compound	space group	system	method	remark	result
ThMg2(01-15) surface	R-3m	-	ML-r2SCAN	-	E_vac − EF 3.51 eV
junction between AlSb and Al0.125In0.875P, coherently strained to (001)-oriented GaSb	-	-	ML-HSE06 + spin-orbit coupling	this method failed a lab check	ΔEc (In0.875Al0.125P relative to AlSb) -0.83 eV
junction between Al0.75Ga0.25As0.25Sb0.75 and Al0.3125Ga0.6875As0.125Sb0.875, coherently strained to (110)-oriented InP	-	-	ML-HSE06 + spin-orbit coupling	this method failed a lab check	ΔEc (Al0.3125Ga0.6875As0.125Sb0.875 relative to Al0.75Ga0.25As0.25Sb0.75) -0.02 eV
glassy S-Se-Ge-Te (40 at.% Se, 8 at.% Ge and 7 at.% Te, balance S)	-	-	ML-r2SCAN+rVV10	a learned potential made the glass	gravimetric density 3.41 g/cc
MoRh4Pt2	P1	-	ML-r2SCAN	-	predicted bandgap energy 0.00 eV
junction between Ga0.5625Al0.4375Sb and Ga0.9375Al0.0625Sb, coherently strained to (001)-oriented InAs0.375P0.625	-	-	ML-HSE06 + spin-orbit coupling	this method failed a lab check	ΔEv (Al0.4375Ga0.5625Sb relative to Al0.0625Ga0.9375Sb) -0.16 eV
Mn	I-43m	dilute Sc solute	ML-r2SCAN	-	heat of solution with respect to the pure elemental solute -0.26 eV
Zr7WO8	P-43m	neutral O vacancy, O-rich	ML-r2SCAN	-	ΔEf 5.34 eV
AgMg(110) on ZnTiO3(0001) (ilmenite structure)	-	-	ML-r2SCAN+rVV10 with HSE06 band edges	-	Ec − EF at the interface 0.90 eV
K2TeSeO4F2	P2_1/m	-	ML-r2SCAN	without LO-TO splitting	highest phonon wavenumber at q = 0 (without LO–TO splitting) 903 cm^-1
BaK4F6	R-3c	-	ML-r2SCAN	-	average electron effective mass 0.57 mₑ
glassy S-Se-Si-Ge (19 at.% Se, 16 at.% Si and 15 at.% Ge, balance S)	-	-	ML-HSE06	a learned potential made the glass	predicted E_gap (excl. tail states) 3.02 eV
HgNa2S2	Ibam	-	ML-r2SCAN+rVV10	-	effective hole mass 1.53 mₑ
OsFeLi2O6	R3	-	ML-r2SCAN+U	-	shear modulus 73 GPa
MnTi6Sb	I4/mmm	-	ML-r2SCAN	-	K0 111 GPa
Zn2PtMg4(11-20) surface	R-3m	-	ML-RPBE	-	hydrogen adsorption energy calculated with the RPBE functional -0.17 eV
amorphous Si56La32Ti12 oxynitride with 36% N	-	-	ML-r2SCAN	a learned potential made the glass	per-atom formation energy -2.51 eV per atom
rhombohedral NaInSe2(10-14) contacted by ζ-Fe2N-type V2C(110)	-	-	ML-r2SCAN+rVV10 with HSE06 band edges	this method failed a lab check	Ec − EF at the interface -0.09 eV
crystalline Nb3HfC4 on amorphous HfO2 with 2 O/nm² between them	-	-	ML-r2SCAN	a learned potential made the glass; this method failed a lab check	effective work function 5.03 eV
Ag2ZnSiTe3S	Cm	-	ML-r2SCAN	-	high-frequency dielectric constant ε∞ (r2SCAN) 8.6
Pd12VNb7Se32	C2	-	ML-HSE06	-	predicted bandgap energy 0.53 eV
Bi8Sc15Mg5As12(1-10) surface	P1	-	an ML model of the study of adsorption in HSE06 (starting from r2SCAN's structures)	-	ΔE_O* (HSE06) -1.19 eV
junction between β-In0.5Al0.5GaO3 and β-AlGaO3, coherently strained to (010)-oriented β-Al0.25In0.25Ga1.5O3	-	-	an ML model of a dielectric-dependent hybrid + spin-orbit coupling	this method failed a lab check	ΔEv (β-Al0.5In0.5GaO3 relative to β-AlGaO3) 0.19 eV
glassy titanium hafnium niobium zirconium oxide (Hf/(Ti+Hf+Nb+Zr) = 0.25, Nb/(Ti+Hf+Nb+Zr) = 0.22, Zr/(Ti+Hf+Nb+Zr) = 0.2)	-	-	ML-r2SCAN with HSE06's shift	a learned potential made the glass; this method failed a lab check	predicted Tauc gap 4.22 eV